Calculated results with some random noise added

Calculations on C on O's site next to Sn on Ga's site in beta-Ga2O3 (C2/m) with approximate DFT-HSE06 yield a complex binding energy for (C_O–Sn_Ga)⁺ formed from C_O⁰ + Sn_Ga⁺ (positive if bound) of 0.45 eV.
With approximate DFT-HSE06, we obtain for a nearest-neighbor F_O–F_O pair in zircon-type HfSiO4 (remark: some electrons of F_O–F_O(-4) may be the host's own; the host may rearrange around F_O(-1)) a complex binding energy for (F_O–F_O)⁴⁻ formed from F_O⁻ + F_O⁻ + 2 e⁻ (positive if bound) of 0.07 eV.
Calculations on a nearest-neighbor Nb_Hf–Lu_Hf pair in monoclinic HfO2 with approximate DFT-HSE06 yield an E_CBM - E(0/-) of 1.75 eV.
Calculations on a nearest-neighbor O_i–B_Si pair in 4H-SiC with approximate DFT-HSE06 (remark: B_Si–O_i can rearrange into a lower defect) yield an E(0/-) - E_VBM of 1.11 eV.
Calculations on a nearest-neighbor V_La–N_O pair in rhombohedral perovskite LaAlO3 with approximate DFT-HSE06 yield a complex binding energy for (N_O–V_La)²⁺ formed from N_O³⁺ + V_La⁻ (positive if bound) of 4.26 eV.
With approximate DFT-HSE06, we obtain for Sn on Ga's site next to interstitial F in InGaZnO4 (P2/m) (an ordered alloy) (remark: F_i can rearrange into a lower defect) a complex binding energy for (Sn_Ga–F_i)⁺ formed from Sn_Ga⁺ + F_i⁰ (positive if bound) of 0.39 eV.
With approximate DFT-HSE06, we obtain for C on N's site next to Mg on Al's site in wurtzite AlN (P63mc) a complex binding energy for (C_N–Mg_Al)⁰ formed from C_N⁺ + Mg_Al⁻ (positive if bound) of 1.04 eV.
Calculations on a nearest-neighbor C_N–As_N pair in wurtzite GaN with approximate DFT-HSE06 (remark: the host may rearrange around C_N(+3)) yield a complex binding energy for EF at the VBM (positive if bound) of 0.85 eV.
With approximate DFT-HSE06, we obtain for a nearest-neighbor N_O–Hf_Si pair in alpha-quartz SiO2 (P3221) (remark: the host may rearrange around Hf_Si–N_O(+4); Hf_Si–N_O(+4) may not be converged) a complex binding energy for (Hf_Si–N_O)⁴⁺ formed from Hf_Si⁰ + N_O⁺ + 3 h⁺ (positive if bound) of 1.86 eV.
Calculations on a nearest-neighbor V_N–C_N pair in hexagonal BN with approximate DFT-HSE06 (remark: C_N–v_N(0) has rearranged away from the named sites) yield an E(+/0) - E_VBM of 0.77 eV.
Calculations on diffusion of O-site S via O vacancies in α-quartz GeO2 (q=+2) with approximate DFT-r2SCAN yield an energy barrier for migration along [0 0 1] of 2.94 eV.
Calculations on a nearest-neighbor Si_C–N_C pair in diamond (C) with approximate DFT-HSE06 yield an E_CBM - E(+/0) of 2.13 eV.
With approximate DFT-HSE06, we obtain for a nearest-neighbor P_Te–Ag_Cd pair in cubic CdTe (remark: the host may rearrange around Ag_Cd–P_Te(0); the host may rearrange around P_Te(+1)) a complex binding energy for (Ag_Cd–P_Te)⁰ formed from Ag_Cd⁻ + P_Te⁺ (positive if bound) of 0.9 eV.
With approximate DFT-HSE06, we obtain for a nearest-neighbor Sc_Mg–B_Mg pair in rock salt MgO an E(0/-) - E_VBM of 5.85 eV.
Calculations on a nearest-neighbor V_As–Si_In pair in CuAu-I ordered In0.5Ga0.5As (ordered alloy structure) with approximate DFT-HSE06 (remark: the host may rearrange around Si_In–v_As(0)) yield a complex binding energy for (Si_In–V_As)⁰ formed from Si_In⁺ + V_As⁺ + 2 e⁻ (positive if bound) of -0.16 eV.
Calculations on a nearest-neighbor H_i–F_i pair in bixbyite In2O3 with approximate DFT-HSE06 (remark: F_i can rearrange into a lower defect) yield a complex binding energy for EF at the CBM (positive if bound) of 1.29 eV.